Machine-learning estimates, not calculations

Formula	System	Theory	Remark	Result
monoclinic HfO2	Mn_Hf-Sn_Hf pair	surrogate HSE06	-	binding energy for E_F pinned at mid-gap 0.09 eV
In0.5Ga0.5As, with In and Ga in alternate (001) planes (the real alloy is mostly random)	S_As-Ti_In pair	surrogate HSE06	-	binding energy (positive if they attract) (Fermi level at the valence band's top) -0.48 eV
silicon	Sc on Si's site next to interstitial Cl	surrogate HSE06	-	energy gain upon Sc_Si(-1) + Cl_i(+1) → Sc_Si–Cl_i(0) 1.12 eV
sinoite (Si2N2O)	complex of lanthanum replacing a silicon atom and a fluorine interstitial	surrogate HSE06	shallow levels aren't counted	depth of the -1/-2 level below the CBM 3.81 eV
germanium	complex of one Cl atom in an interstitial position and one Na atom in an interstitial position at nearest-neighbour separation	estimated HSE06	-	energy released by the reaction Cl_i(0) + Na_i(+1) → Cl_i–Na_i(+1) 0.28 eV
zinc-blende CdTe	In occupying one Cd site directly beside a single Si atom replacing Cd	surrogate HSE06	-	binding energy (attraction positive) for In_Cd(+1) + Si_Cd(0) → In_Cd–Si_Cd(+1) 0.23 eV
zinc-blende BN	carbon atom at an interstitial site beside indium on the boron site	surrogate HSE06	shallow levels aren't counted	transition level above valence band (0/-1) 4.06 eV
Al2O3	Mo interstitial, q = +1, corundum	estimated r2SCAN	-	hopping barrier for long-range diffusion 2.89 eV